Surrogate-model predictions

| Formula | Symmetry | System | Theory | Result |
|---|---|---|---|---|
| fluorite CaF2 | - | Se substituting for F with the Ag-on-Ca substitution as its nearest neighbour | estimated HSE06 | binding energy of the pair in charge state +4 0.85 eV |
| α-quartz SiO2 | - | F on O's site next to Fe on Si's site | ML-HSE06 | pair binding energy (F_O(+1) + Fe_Si(-1) → F_O–Fe_Si(0)) 2.25 eV |
| Hf0.5Zr0.5O2 in hafnia's polar orthorhombic form, with Hf and Zr in alternate (001) planes | - | In on Hf's site next to Ta on Zr's site | ML-estimated HSE06 | pair binding energy (In_Hf(+1) + Ta_Zr(+1) → In_Hf–Ta_Zr(+2)) -0.03 eV |
| zinc-blende GaAs | - | complex of an interstitial Ni atom and N occupying one As site at nearest-neighbour separation | ML-predicted HSE06 | binding energy with pair and constituents neutral 0.29 eV |
| bulk hexagonal BN | - | B on N's site next to Ti on B's site | surrogate HSE06 | binding energy of the complex formed via B_N(-1) + Ti_B(0) → B_N–Ti_B(-1) 2.09 eV |
| 4H-SiC | - | nearest-neighbour pair of one Fe atom in an interstitial position and a single Ge atom replacing C | ML-predicted HSE06 | binding energy (positive if they attract) (between neutral defects) 0.18 eV |
| 2H-WSe2 | - | Al_W-Ti_W complex | ML-HSE06 | association energy for Al_W(-2) + Ti_W(-1) → Al_W–Ti_W(-3) -0.47 eV |
| wurtzite ZnO | - | Cu_Zn-Hf_Zn pair | surrogate HSE06 | reaction energy gain for Cu_Zn(0) + Hf_Zn(+2) + e⁻ → Cu_Zn–Hf_Zn(+1) 0.81 eV |
| zinc-blende ZnSe | - | interstitial F atom and a single F atom replacing Se on neighbouring sites | surrogate HSE06 | neutral-state association energy 3.42 eV |
| wurtzite AlN | P63mc | Ga_Al-Sn_Al complex | estimated HSE06 | binding energy evaluated at the conduction band's bottom 0.06 eV |
| monoclinic HfO2 | - | Nb replacing a Hf atom paired with a Co_i interstitial | surrogate HSE06 | complex binding energy for total charge -3 0.26 eV |
| β-Si3N4 | - | nearest-neighbor pair of a Fe_i interstitial and Mg at a Si site | estimated HSE06 | equilibrium binding energy at the valence band's top 2.63 eV |